compound	symmetry	system	functional	remark	result
monolayer ZrS2 on Ta(111)	-	-	ML-r2SCAN+rVV10	-	unrelaxed work of separation 3.0 J/m²
Ca$_{5}$Au$_{2}$O$_{8}$	I4/mmm, tetragonal	-	ML-r2SCAN+rVV10	-	bulk modulus 115 GPa
WB$_{2}$ in contact with 6H-SiC(0001)	-	-	ML-r2SCAN with HSE06 band edges	this method failed a lab check	electron barrier 0.7 eV
ZnSe	F$\bar{4}$3m, cubic	single Zn ↔ Se site swap, charge: 0	ML-r2SCAN+rVV10	-	energy to exchange two nearby atoms 6.8 eV
CsPbCl$_{3}$(110) grown on SnO(001)	-	-	ML-r2SCAN+rVV10 with HSE06 band edges	-	valence offset (film less substrate) -1.0 eV
P63/mmc TaS2(0001) on P212121 GeF2(011)	-	-	ML-r2SCAN+rVV10	this method failed a lab check	work of separation 0.2 J/m²
V$_{3}$CrIr$_{4}$	Cmmm, orthorhombic	-	ML-r²SCAN	-	plasma frequency 4.1 eV
HfTiO$_{4}$	C2/m, monoclinic	Ti-on-Hf antisite defect	ML-r2SCAN with HSE06 band edges	further charges may be stable	transition level above valence band (+1/0) 0.9 eV
lead-tin yellow type I (Pb$_{2}$SnO$_{4}$)	P4$_{2}$/mbc, tetragonal	-	ML-r²SCAN	-	static permittivity 12
LaPdSbO	P4/nmm	(001) surface	an ML model of the study of adsorption in HSE06 (starting from r2SCAN+rVV10's structures)	-	adsorption energy of CO by HSE06 -0.9 eV
ZrO(NO3)2	R-3	N and Zr on each other's sites, charge: 0	ML-r2SCAN+rVV10	-	energy to exchange two nearby atoms 5.2 eV
Sr$_{4}$YBiS$_{4}$	I4/m, tetragonal	neutral S monovacancy, S-rich conditions	ML-r2SCAN+rVV10	-	defect formation energy 5.3 eV
SiO$_{2}$(110) (I$\bar{4}$2d) on a CdCN$_{2}$(01$\bar{1}$2) substrate, coincidence cell 2	-	-	ML-r2SCAN+rVV10	this method failed a lab check	work of separation 1.6 J/m²
LiGaPbSe$_{4}$ (114)	I$\bar{4}$, tetragonal	-	ML-r2SCAN+rVV10	-	surface energy 0.5 J/m²
TiCu$_{3}$S$_{4}$ (110)	Pmn2$_{1}$, orthorhombic	-	ML-r²SCAN	-	surface energy 0.3 J/m²
B$_{4}$As$_{3}$P	Pmc2$_{1}$, orthorhombic	-	ML-vdW-DF-cx	-	predicted band gap 0.9 eV